Rough figures, taken from calculations and perturbed at random.

With approximate r2SCAN (Ansatz, on VASP's structure), the change in electron Schottky barrier height for the selenium dopant replacing germanium at film site 7, next to 4 Ti and 1 Ge atoms, in sample 2 of an amorphous Ti0.50Ge0.50 contact to germanium is 0.10 eV.
Q: What is the approximate HSE06 + spin-orbit coupling change in electron Schottky barrier height for the Si0.5Ge0.5/amorphous Ti0.50(Si,Ge)0.50 interface (sample 9) with In in place of Si at site 2 of layer 3 (neighboring atoms: 2 Ge and 2 Si)? A: 0.47 eV.
We consider P_Si at the a-Ti0.50Si0.50/Si contact (plane 5, site 1, 4 Si neighbours, sample 11), for which the approximate HSE06 + spin-orbit coupling change in electron Schottky barrier height is about -0.56 eV.
The change in electron Schottky barrier height for In for Si in the film (site 1, with 3 Ti and 3 Si as neighbours) at a contact of amorphous Ti0.50Si0.50 on Si, sample 15, according to approximate r2SCAN (VASP, relaxed, spin orbit: False), is -0.2 eV.
When P_Si in the film at the a-Ti0.50Si0.50/Si interface (wide sample 7, site 23, coordination: 7 Ti, 2 Si) is treated with approximate HSE06 + spin-orbit coupling, the change in electron Schottky barrier height is -0.10 eV.
If approximate HSE06 + spin-orbit coupling is used for Sn for Si in plane 2 (site 1, with 4 Si as neighbours) at a contact of amorphous Mo0.33Si0.67 on Si, sample 2, the resulting change in electron Schottky barrier height is about 0.1 eV.
In approximate r2SCAN (VASP, relaxed, force limit: 0.01), the change in electron Schottky barrier height associated with the As-for-Ge substitution on the amorphous side of the Ti0.62(Si,Ge)0.38/Si0.5Ge0.5 junction (sample 2, site 2, local environment: 4 Ti, 1 Ge, 1 Si) is about -0.06 eV.
If you need the change in electron Schottky barrier height for the Si0.5Ge0.5/amorphous Ti0.50(Si,Ge)0.50 interface (sample 13) with Se in place of Si at site 2 of layer 5 (neighboring atoms: 1 Ge and 3 Si), approximate HSE06 + spin-orbit coupling gives about -0.8 eV.
If approximate r2SCAN (VASP, relaxed) is used for Al for Si in plane 3 (site 1, with 4 Si as neighbours) at a contact of amorphous Mo0.33Si0.67 on Si, sample 1, the resulting change in electron Schottky barrier height is 0.5 eV.
The change in electron Schottky barrier height that approximate r2SCAN (VASP, relaxed) assigns to B_Si at the a-Ti0.50Si0.50/Si contact (plane 4, site 1, 4 Si neighbours, sample 1) is about 0.49 eV.
Method: approximate r2SCAN (VASP, unrelaxed); property: change in electron Schottky barrier height; structure: the As-for-Ge substitution on the amorphous side of the Ti0.62(Si,Ge)0.38/Si0.5Ge0.5 junction (sample 1, site 4, local environment: 4 Ti, 1 Ge, 2 Si); value: about 0.0 eV.
